Estimates for ideal, clean interfaces

ML-estimated r2SCAN+rVV10 run on P63/mmc VP(10-10) on I4/mmm Ca4P2O(001) (remark: this method failed a lab check: work of separation) finished: work of separation = 0.81 J/m²
ML-estimated r2SCAN+rVV10 run on copper tantalum selenide (110) with a lanthanum tantalate (100) overlayer finished: work of separation = 0.74 J/m²